Neural-network predictions for known or invented materials

| Crystal | Symmetry | Case | Method | Remark | Result |
|---|---|---|---|---|---|
| WSe2 monolayer channel with an amorphous LaGaO3 dielectric | - | - | ML-r2SCAN with hybrid band edges | a learned potential made the glass; this method failed a lab check | CBO (insulator relative to the semiconductor) 1.89 eV |
| Mg2FeAlMo2O8 | Pmma | neutral aluminum monovacancy, Al-rich limit | ML-r2SCAN+U | - | energy of formation 6.52 eV |
| cesium potassium chromium bromide Cs2KCrBr6 | Fm-3m | - | ML-r2SCAN+U+rVV10 | without LO-TO splitting | highest Γ-point phonon frequency 254 cm-1 |
| perovskite YbNiO3 | P2_1/c | neutral oxygen monovacancy, O-rich limit | ML-r2SCAN meta-GGA | - | energy of formation 2.14 eV |
| Cu2Ge2O5 | C2 | - | ML-r2SCAN+U, with HSE06's ε∞ | - | ε_s 6.9 |
| RhGe/c-BN(001) metal-semiconductor junction | - | - | ML-r2SCAN meta-GGA | - | interfacial energy 4.67 J/m² |
| NiGa on Si(001), with segregated Ca | - | - | ML-r2SCAN meta-GGA | - | interfacial energy 0.44 J/m² |
| Ti3CuN | Pm-3m | - | ML-r2SCAN meta-GGA | - | bare plasma frequency ω_pl 3.08 eV |